Estimated by a model fitted to DFT

Compound, Method, Remark, Work of separation [J/m²]
orthorhombic FeAl6(001) on hexagonal SrPd5(10-10), ML-predicted r2SCAN+rVV10, -, 4.42
tetragonal Ti5Si4(101) on hexagonal Pt2Ge(10-10), ML-predicted r2SCAN+rVV10, -, 4.23
hexagonal lithium peroxide (10-12) on cubic aluminum phosphide (110), ML-predicted r2SCAN+rVV10, -, 2.68
D019 trititanium aluminide (10-10) on ε-Ni3N(10-11), ML-predicted r2SCAN+rVV10, -, 5.15
P4/mmm FeNi(100) on P-3m1 Ta2C(10-10), ML-predicted r2SCAN+rVV10, -, 5.4
hexagonal YCuO2(11-22) on tetragonal lanthanum oxybromide (001), ML-predicted r2SCAN+rVV10, -, 0.66
orthorhombic hafnium monosilicide (001) on orthorhombic Pt3Ge2(100), ML-predicted r2SCAN+rVV10, -, 3.71
MgCu2-type YNi2(110) on tetragonal Sr4P2O(001), ML-predicted r2SCAN+rVV10, this method failed a lab check: work of separation, 1.68
zircon-type tantalum borate (100) on half-Heusler YNiSb(110), ML-predicted r2SCAN+rVV10, -, 1.32
tetragonal Hf3Ge(100) on kesterite-type CZTS(100), ML-predicted r2SCAN+rVV10, this method failed a lab check: work of separation, 3.44
tetragonal copper cadmium germanium selenide (001) on tetragonal calcium hydride chloride (001), ML-predicted r2SCAN+rVV10, -, 0.21
I4/mcm Cr5B3(001) on Pm-3m LaAlO3(110), ML-predicted r2SCAN+rVV10, this method failed a lab check: work of separation, 2.27
Au(001) on RhSi(110) (FeSi structure), ML-predicted r2SCAN+rVV10, "this method has passed no lab check, and failed one on pairs that react", 2.54
pyrochlore-type lanthanum zirconate (110) on cubic beryllium selenide (110), ML-predicted r2SCAN+rVV10, -, 1.02
Pm-3m LaB6(111) on Cmcm YSi(001), ML-predicted r2SCAN+rVV10, -, 1.72
rhombohedral antimony triiodide (0001) on cubic cesium hexachloroplumbate(IV) (111), ML-predicted r2SCAN+rVV10, -, 0.19
tetragonal PdHg(111) on rhombohedral KDyS2(0001), ML-predicted r2SCAN+rVV10, this method failed a lab check: work of separation, 0.45
tetragonal iron palladium (101) on orthorhombic Pd3Te2(010), ML-predicted r2SCAN+rVV10, -, 2.31
I4/mmm TiAl3(112) on P63/mmc Mg(0001), ML-predicted r2SCAN+rVV10, -, 1.81
cubic lead sulfide (100) on cuprite cuprous oxide (110), ML-predicted r2SCAN+rVV10, -, 1.27
monoclinic Hf2Te(001) on tetragonal Sr2ZnN2(001), ML-predicted r2SCAN+rVV10, this method failed a lab check: work of separation, 1.35
monoclinic Ir4Si5(100) on hexagonal PtSn(10-10), ML-predicted r2SCAN+rVV10, -, 1.94
tetragonal zinc gallium selenide (100) on pyrochlore lanthanum stannate (100), ML-predicted r2SCAN+rVV10, -, 0.87
hexagonal beryllium(10-11) on AlB2-type ytterbium disilicide (11-20), ML-predicted r2SCAN+rVV10, -, 1.94